Surrogate-model predictions

potassium(110) coating on antimony trioxide (100) by ML-estimated r²SCAN+rVV10 (remark: this method failed a lab check: a work of adhesion's change between two substrates) -> W_sep 0.51 J/m^2
orthorhombic neodymium(III) sulfide (101) on cubic aluminum arsenide (110) by ML-estimated r²SCAN+rVV10 -> W_sep 0.64 J/m^2
tetragonal dititanium nitride (111) on zircon-type calcium chromate (101) by ML-estimated r²SCAN+rVV10 (remark: this method failed a lab check: work of separation) -> W_sep 3.49 J/m^2
cubic zirconium carbide (100) on cubic neodymium monoselenide (100) by ML-estimated r²SCAN+rVV10 -> W_sep 1.3 J/m^2
orthorhombic zirconium pentatelluride (010) on cubic MgAu(111) by ML-estimated r²SCAN+rVV10 -> W_sep 0.84 J/m^2
cubic LuPd(110) on hexagonal zinc oxide (10-10) by ML-estimated r²SCAN+rVV10 (remark: this method failed a lab check: work of separation) -> W_sep 2.21 J/m^2
I4/m Hf5Te4(110) on P-62m CaP(10-10) by ML-estimated r²SCAN+rVV10 (remark: this method failed a lab check: work of separation) -> W_sep 1.56 J/m^2
Fd-3m LiZn(100) on P6/mmm SrPd5(10-10) by ML-estimated r²SCAN+rVV10 -> W_sep 3.19 J/m^2